crystal  symmetry  method  interband ε2 (1 eV)
F3Pt2In3  P-62m, No. 189  ML-r²SCAN  7.1
CoPtZnAl  F-43m, No. 216  ML-r²SCAN  27.4
DyMgIn  P-62m  ML-r²SCAN  39.4
Y3Mg3IrCuAu  P-6  ML-r²SCAN  34.5
CaSn2P  P4mm, No. 99  ML-r²SCAN+rVV10  13.6
RhPtCu  I4mm, No. 107  ML-r²SCAN  69
BaSr2La  P4mm, No. 99  ML-r²SCAN  29.9
CuNi3Ga6  Cmmm, No. 65  ML-r²SCAN+U  23.2